Estimates, from a fitted model

Each compound, then its ML-estimated formation enthalpy [eV/at.]
Re4.03Fe8.97 0.01
BrF2NaO2 -1.10
Mn₃K₄S₄O₁₆ -2.05
FeRb₃Te₃ -0.89
Al₁₃La -0.16
europium(III) bromide -2.03
Ca₁₀Sr₃F₂₆ -4.23
Al₆GeO₁₁ -3.21
Cr₂AlO₄ -2.71
AuCo₄ (Aea2) 0.07
MgK₆Se₄ -1.39
N2WO6 (Pca21) -0.74
ruthenium tetrabromide -0.39
S₂GeH₄O₁₀ (Fddd) -1.43
Zr₀.₉₅Hf₀.₀₅Br₃.₁ -1.63
Fe₂CoS₄ -0.56